# A fitted model's guesses (not first-principles results)

compound  space group  method  elastic stiffness C66 [GPa]
tetragonal ordered CdGe₀.₅Si₀.₅N₂  I-4, #82  ML-r²SCAN+rVV10 and r²SCAN  103.9